Estimates for ideal, clean interfaces

Formula & Theory & Remark & W_sep [J/m^2] \\
\hline
TiH2(112) on a Li(100) substrate & ML-r2SCAN+rVV10 & - & 1.31 \\
NdN(100) on a rhombohedral Ga2O3(01-12) substrate & ML-r2SCAN+rVV10 & - & 2.63 \\
CoGa(110) on a Cu2CdSnTe4(001) substrate & ML-r2SCAN+rVV10 & this method failed a lab check: work of separation & 1.29 \\
Ti8C5(01-12) on a hexagonal NbN(10-10) substrate & ML-r2SCAN+rVV10 & - & 2.57 \\
P63/mmc La(0001) on P63/mmc WS2(0001) & ML-r2SCAN+rVV10 & this method failed a lab check: work of separation & 1.23 \\
MoP2(021) on a MgO(100) substrate & ML-r2SCAN+rVV10 & this method failed a lab check: work of separation & 0.52 \\
FeAl3Si2(100) on a CsN3(112) substrate & ML-r2SCAN+rVV10 & this method failed a lab check: work of separation & 0.61 \\
Mg2Sn(111) on a LaOF(100) substrate & ML-r2SCAN+rVV10 & - & 1.2 \\
ThCl4(101) on an AgInSe2(110) substrate & ML-r2SCAN+rVV10 & - & 0.34 \\
P63/mmc Ta2AlC(0001) on Pm-3m ThRh3(110) & ML-r2SCAN+rVV10 & - & 5.5 \\
VRh3(111) on a Ta(111) substrate & ML-r2SCAN+rVV10 & - & 4.78 \\
P-3m1 Sc2C(10-10) on I-42d CuInSe2(101) & ML-r2SCAN+rVV10 & this method failed a lab check: work of separation & 2.24 \\
NdZn(111) on a Ho(0001) substrate & ML-r2SCAN+rVV10 & - & 2.46 \\
NbGa3(112) on a hexagonal GaN(11-20) substrate & ML-r2SCAN+rVV10 & this method failed a lab check: work of separation & 2.16 \\
LaB6(111) on an YB6(111) substrate & ML-r2SCAN+rVV10 & - & 3.39 \\
PrHg(111) on a Ba2ZnN2(110) substrate & ML-r2SCAN+rVV10 & this method failed a lab check: work of separation & 1.42 \\
ZrB12(100) on a Nb2AlC(0001) substrate & ML-r2SCAN+rVV10 & - & 4.88 \\
MoP(10-10) on a Nb6C5(110) substrate & ML-r2SCAN+rVV10 & - & 2.81 \\
P63/mmc Ti3Al(0001) on P63/mmc BaAgSb(0001) & ML-r2SCAN+rVV10 & this method failed a lab check: work of separation & 0.83 \\
F-43m NiMnSb(100) on Cmc21 BaZnF4(010) & ML-r2SCAN+rVV10 & this method failed a lab check: work of separation & 0.72 \\
LaCuO3(01-12) on a MoO3(100) substrate & ML-r2SCAN+rVV10 & this method failed a lab check: work of separation & 1 \\
K2SO4(100) on a MgAl2C2(0001) substrate & ML-r2SCAN+rVV10 & - & 0.47 \\
TiAl3(112) on a Rh2O3(010) substrate & ML-r2SCAN+rVV10 & this method failed a lab check: work of separation & 3.89 \\
Ni3Sn4(100) on a NiB(010) substrate & ML-r2SCAN+rVV10 & - & 2.76 \\